Estimated by a model fitted to DFT

Ni3S2(10-11) on top of NaBiO3(0001)
functional: estimated r2SCAN+rVV10
remark: this method failed a lab check: work of separation
work of separation: 0.76 J/m²

Im-3m Fe(100) on Fdd2 Y3Ge5(010)
functional: estimated r2SCAN+rVV10
work of separation: 3.1 J/m²

Fe(100) on top of Zn2SnO4(101) [spinel (111)]
functional: estimated r2SCAN+rVV10
remark: this method failed a lab check: work of separation
work of separation: 1.62 J/m²

Bi(01-12) on top of PtSn2(110)
functional: estimated r2SCAN+rVV10
work of separation: 0.93 J/m²

Bi(0001) on Mo-ended Mo3Si(001) (A15 structure)
functional: estimated r2SCAN+rVV10
remark: this method has passed no lab check, and failed one on pairs that react
work of separation: 2.03 J/m²

PdGe(011) on top of YPO4(100)
functional: estimated r2SCAN+rVV10
remark: this method failed a lab check: work of separation
work of separation: 0.49 J/m²

Al(111) coating on tugarinovite-structured WO2(100)
functional: estimated r2SCAN+rVV10
remark: this method has passed no lab check, and failed one on pairs that react
work of separation: 1.7 J/m²

ThTe(110) on top of NbSe2(0001)
functional: estimated r2SCAN+rVV10
work of separation: 1.84 J/m²

Y2BiO2(001) on top of ThIr5(0001)
functional: estimated r2SCAN+rVV10
work of separation: 3.69 J/m²

Pm-3m ScPt(110) on Pnma MoO3(100)
functional: estimated r2SCAN+rVV10
remark: this method failed a lab check: work of separation
work of separation: 2.43 J/m²

I4/mcm CuAl2(110) on P-62m CaAgAs(10-10)
functional: estimated r2SCAN+rVV10
remark: this method failed a lab check: work of separation
work of separation: 1.89 J/m²

CoCr2O4(110) on top of LaYO3(001)
functional: estimated r2SCAN+rVV10
work of separation: 2.58 J/m²

Co2MnSn(100) on top of Ca4P2O(001)
functional: estimated r2SCAN+rVV10
remark: this method failed a lab check: work of separation
work of separation: 1.93 J/m²

Tl(0001) coating on rutile-structured IrO2(100)
functional: estimated r2SCAN+rVV10
remark: this method has passed no lab check, and failed one on pairs that react
work of separation: 1.61 J/m²

hexagonal CdSe(11-20) on top of ZnCO3(10-14)
functional: estimated r2SCAN+rVV10
work of separation: 0.28 J/m²

Bi(0001) on top of hexagonal CdSe(11-20)
functional: estimated r2SCAN+rVV10
remark: this method failed a lab check: work of separation
work of separation: 0.3 J/m²

LaPd3(100) on top of AgAlSe2(101)
functional: estimated r2SCAN+rVV10
remark: this method failed a lab check: work of separation
work of separation: 1.82 J/m²

TaMoN(001) on top of NdMg2(100)
functional: estimated r2SCAN+rVV10
work of separation: 1.88 J/m²

ZnSiAs2(101) on top of CuGaSe2(101)
functional: estimated r2SCAN+rVV10
work of separation: 0.65 J/m²

YMg(100) on top of Os(0001)
functional: estimated r2SCAN+rVV10
work of separation: 3.6 J/m²

Pm-3m ZrRh3(110) on Pm-3m Ba3SnO(110)
functional: estimated r2SCAN+rVV10
work of separation: 1.92 J/m²

Pnma PdSi(011) on P63/mmc Os(0001)
functional: estimated r2SCAN+rVV10
work of separation: 3.69 J/m²

Pb2O3(100) on top of CaH2(011)
functional: estimated r2SCAN+rVV10
work of separation: 1.23 J/m²

YAg(110) on top of UO3(110)
functional: estimated r2SCAN+rVV10
remark: this method failed a lab check: work of separation
work of separation: 2.57 J/m²